Estimates from a network trained on simulations for real and hypothetical materials (not simulated directly).

With ML-DFT-r2SCAN, we obtain for La4Hf3Sc3In2Rh4 in No. 107 a second-order elastic constant C33 of 96 GPa.
Calculations on ScMn3ReSb3O12 in No. 5 with ML-r²SCAN+U yield a second-order elastic constant C33 of 126 GPa.
With ML-DFT-r2SCAN, we obtain for Y5Ir2Sb in No. 140 a second-order elastic constant C33 of 92 GPa.
Calculations on LaMg2NbMo2Pd4 in No. 6 with ML-DFT-r2SCAN yield a second-order elastic constant C33 of 182 GPa.
Calculations on CrSn3Se6 in No. 146 with ML-r²SCAN+rVV10 yield a second-order elastic constant C33 of 75 GPa.
Calculations on Ba13Y2 in No. 2 with ML-DFT-r2SCAN yield a second-order elastic constant C33 of 21 GPa.
With ML-r²SCAN+U, we obtain for ThHgO3 in No. 62 a second-order elastic constant C33 of 189 GPa.
With ML-DFT-r2SCAN, we obtain for Y6TaRh5 in No. 65 a second-order elastic constant C33 of 153 GPa.
Calculations on Hf4Co3Ni in No. 123 with ML-DFT-r2SCAN yield a second-order elastic constant C33 of 250 GPa.
Calculations on SrMn3P2 in No. 12 with ML-DFT-r2SCAN yield a second-order elastic constant C33 of 102 GPa.
Calculations on Gd2Mg2Sc5InCo4 in No. 156 with ML-DFT-r2SCAN yield a second-order elastic constant C33 of 110 GPa.
Calculations on Rb5AmO4 in No. 59 with ML-r²SCAN+rVV10 yield a second-order elastic constant C33 of 48 GPa.
Calculations on Ca2Tb3Si10 in P1 with ML-DFT-r2SCAN yield a second-order elastic constant C33 of 138 GPa.
Calculations on Sc6PN4 in No. 63 with ML-DFT-r2SCAN yield a second-order elastic constant C33 of 303 GPa.
With ML-DFT-r2SCAN, we obtain for tellurium trioxide (TeO3) in No. 167 a second-order elastic constant C33 of 293 GPa.
Calculations on AgAs2S4 in No. 111 with ML-DFT-r2SCAN yield a second-order elastic constant C33 of 30 GPa.
With ML-DFT-r2SCAN, we obtain for Pd4In4Bi in I4/mmm a second-order elastic constant C33 of 131 GPa.
Calculations on Mg2Ag3 in No. 63 with ML-DFT-r2SCAN yield a second-order elastic constant C33 of 120 GPa.
With ML-DFT-r2SCAN, we obtain for ZrNiAs2 in P4/nmm a second-order elastic constant C33 of 215 GPa.
Calculations on Si6H4N2Se4 in No. 14 with ML-r²SCAN+rVV10 yield a second-order elastic constant C33 of 37 GPa.
Calculations on Hg2PSe in No. 150 with ML-DFT-r2SCAN yield a second-order elastic constant C33 of 61 GPa.
Calculations on Y4Cu2MgAu in No. 166 with ML-DFT-r2SCAN yield a second-order elastic constant C33 of 109 GPa.
With ML-r²SCAN+rVV10, we obtain for Ba6GeP2Se3 in No. 12 a second-order elastic constant C33 of 61 GPa.
Calculations on ZnSc4N2S in No. 187 with ML-DFT-r2SCAN yield a second-order elastic constant C33 of 219 GPa.
Calculations on tin sesquioxide (Sn2O3) in No. 62 with ML-DFT-r2SCAN yield a second-order elastic constant C33 of 131 GPa.
With ML-DFT-r2SCAN, we obtain for Sc3Ru4Sn in No. 166 a second-order elastic constant C33 of 265 GPa.
With ML-DFT-r2SCAN, we obtain for CoNiIr in No. 12 a second-order elastic constant C33 of 416 GPa.
With ML-DFT-r2SCAN, we obtain for MnAuGa in No. 62 a second-order elastic constant C33 of 148 GPa.
With ML-DFT-r2SCAN, we obtain for V3Mo2Sc2 in C2/m a second-order elastic constant C33 of 191 GPa.
Calculations on NaMoBiO5 in No. 14 with ML-DFT-r2SCAN yield a second-order elastic constant C33 of 77 GPa.
Calculations on NaPd3Ge2 in Imma with ML-DFT-r2SCAN yield a second-order elastic constant C33 of 164 GPa.
Calculations on Mg6Ni4GeW3O21 in No. 14 with ML-r²SCAN+U yield a second-order elastic constant C33 of 265 GPa.